Estimates, from a fitted model

For each compound: ML-estimated formation energy [eV per atom]; ML-estimated Young's modulus E [GPa]
TbTeI: -1.60, 32.0
CdWSe3: -0.54, 62
Co3Al13: -0.31, 174
K2Te5Zr2: -1.16, 35.1
RbCu3: 0.10, 42.5
La2CCl2O3: -2.95, 78
Rb3ErSb6F24: -2.73, 28.4
LiNdF4: -4.04, 88
In3Ag5GeS9: -0.46, 42.7
LaB2: -0.55, 237
SrMo2O7: -2.35, 59
Cs4PdO4: -1.25, 28.1
Hf3As4: -1.03, 156
NaNbSe3: -0.96, 37.6
LaCl: -1.88, 62
CsIO2 (R-3m): -1.10, 25.2
LiBrO3: -0.74, 48.0
GdCl: -1.88, 48.4
SnNb2Se6: -0.73, 56
CoS6: -0.20, 33.3
Sr2As: -1.04, 59
BiO0.2Se0.8I: -0.45, 32.4
Er3ZnS7In: -1.76, 83
Fe4Al: -0.13, 183